Approximate values: calculated results with some random noise added.

Checked the approximate HSE06 pairing energy for (Na_Cd-Vac_Te)′ from Na_Cd′ + Vac_Te× (isolated defects minus complex) for the vacancy-sodium pair (Vac_Te–Na_Cd) in cadmium(II) telluride and got 0.58 eV.
Note on Ca on Hf's site next to F on O's site in monoclinic HfO2 (P21/c): pairing energy for (Ca_Hf-F_O)′ from Ca_Hf′′ + F_O• (isolated defects minus complex) with approximate HSE06 is 0.6 eV.
Note on the zirconium-magnesium pair (Zr_In–Mg_In) in cubic indium sesquioxide: pairing energy for (Mg_In-Zr_In)× from Mg_In′ + Zr_In• (isolated defects minus complex) with approximate PBE0 is 0.7 eV.
If you need the pairing energy for (Si_Y-Si_Y)× from Si_Y′ + Si_Y• (isolated defects minus complex) for the silicon-silicon pair (Si_Y–Si_Y) in cubic yttrium(III) oxide (Ia3̄) (remark: the host may rearrange around Si_Y–Si_Y(0)), approximate PBE0 gives 0.71 eV.
The approximate r2SCAN functional places the pairing energy for (Ca_Hf-N_O)•••• from Ca_Hf× + N_O•••• (isolated defects minus complex) for the nitrogen-calcium pair (N_O–Ca_Hf) in monoclinic hafnium dioxide (P2₁/c) (remark: the host may rearrange around Ca_Hf–N_O(+4); Ca_Hf–N_O(+4) may not be converged; the host may rearrange around Ca_Hf(0)) at about 1.37 eV.
[approximate HSE06] The pairing energy for (C_O-Si_Ga)× from C_O′ + Si_Ga• (isolated defects minus complex) for the silicon-carbon pair (Si_Ga–C_O) in beta-gallia is 0.23 eV.
With the approximate HSE06 functional, the pairing energy for (Ge_La-Si_La)′′′′ from Ge_La′′′ + Si_La′ (isolated defects minus complex) for Ge on La's site next to Si on La's site in hexagonal La2O3 (P-3m1) (remark: some electrons of Ge_La–Si_La(-4) may be the host's own; Ge_La–Si_La(-4) may not be converged; the host may rearrange around Ge_La–Si_La(-4)) works out to -0.67 eV.
Note on Mg on C's site next to P on C's site in C (Fd-3m): pairing energy for (Mg_C-P_C)′ from Mg_C′′ + P_C• (isolated defects minus complex) with approximate r2SCAN is about 1.61 eV.
In approximate HSE06, the pairing energy for (Ga_In-Fᵢ)• from Ga_In× + Fᵢ• (isolated defects minus complex) associated with Ga on In's site next to interstitial F in bixbyite In2O3 (Ia-3) (remark: Ga_In–F_i(+1) can rearrange into a lower defect; Ga_In–F_i(+1) is lower with its parts further apart; Ga_In–F_i can rearrange into a lower defect; F_i(+1) can rearrange into a lower defect; F_i can rearrange into a lower defect) is about 0.52 eV.
As for Be on B's site next to a vacancy of B in h-BN (P63/mmc) (remark: Be_B–v_B can rearrange into a lower defect; v_B can rearrange into a lower defect), the pairing energy for (Be_B-Vac_B)′ from Be_B′ + Vac_B× (isolated defects minus complex) with approximate PBE0 comes out at about 1.09 eV.
Estimated pairing energy for p-type limit, E_F = E_v (isolated defects minus complex) for the silicon-sulfur pair (Si_Ga–S_N) in gallium mononitride (approximate HSE06): about -0.83 eV.
The approximate HSE06 pairing energy for (Al_Zr-Hᵢ)× from Al_Zr′ + Hᵢ• (isolated defects minus complex) for the hydrogen-aluminum pair (Hᵢ–Al_Zr) in m-zirconium oxide is 1.01 eV.
The table lists the approximate HSE06 pairing energy for (Sn_Ga-Vac_Ga)× from Sn_Ga• + Vac_Ga′ (isolated defects minus complex) for Sn on Ga's site next to a vacancy of Ga in beta-Ga2O3 (C2/m) (remark: Sn_Ga–v_Ga can rearrange into a lower defect; v_Ga can rearrange into a lower defect) as about 0.75 eV.
For the pairing energy for n-type limit, E_F = E_c (isolated defects minus complex) of the iron-gallium pair (Feᵢ–Ga_Si) in elemental silicon, approximate HSE06 yields 0.02 eV.
